Task: estimate the ML-r2SCAN meta-GGA result for the (11-1) surface of K2LiTaV4O14 (C2/c).
Answer: F adsorption energy (r2SCAN) 1.08 eV

Task: estimate the ML-r2SCAN+rVV10 with HSE06 band edges result for the Re(0001)/spinel-structured MgGa2O4(001) interface.
Answer: Schottky barrier Φn 1.51 eV